Estimated by a model fitted to DFT

- wurtzite GaN in P63mc, Li on Ga's site next to interstitial C: surrogate HSE06 (remark: shallow levels aren't counted) charge-state transition level (0/-) referenced to the VBM 2.4 eV